Output of a DFT surrogate for materials that may not exist (not calculations):

Within ML-HSE06 on a learned potential's paths, O vacancy (V_O) diffusion in YInO₃ (#62) (ion charge: -2, path: the easiest) is found to have a migration barrier of 0.45 eV.
Within ML-r²SCAN on a learned potential's paths, Ra vacancy (V_Ra) diffusion in RaCuSi₄O₁₀ (#130) (ion charge: 2, path: the easiest) is found to have a migration barrier of 2.32 eV.
Within ML-r²SCAN+rVV10 on a learned potential's paths, Te diffusing interstitially in ordered ZnTe₀.₆Se₀.₄ (#4) (ion charge: 2, path: the easiest) is found to have a migration barrier of 0.27 eV.
Within ML-r²SCAN on a learned potential's paths, Mg vacancy (V_Mg) diffusion in MgSiN₂ (#33) (ion charge: 2, path: the easiest) is found to have a migration barrier of 0.63 eV.
Within ML-r²SCAN on a learned potential's paths, In vacancy (V_In) diffusion in InGaO₃ (#194) (ion charge: 3, path: the easiest) is found to have a migration barrier of 2.52 eV.
Within ML-r²SCAN on a learned potential's paths, N vacancy (V_N) diffusion in C₁₉H₁₃Cl₂NO₂S (#2) (ion charge: 2, path: the easiest) is found to have a migration barrier of 1.21 eV.
Cu diffusing interstitially in CsCuOSe (#129) (ion charge: 1, path: the easiest) was studied in ML-HSE06 on a learned potential's paths, where its migration barrier equals 0.29 eV.
H vacancy (V_H) diffusion in C₁₆H₁₆O₅S (#2) (ion charge: 3, path: the easiest) was studied in ML-HSE06 on a learned potential's paths, where its migration barrier equals 0.72 eV.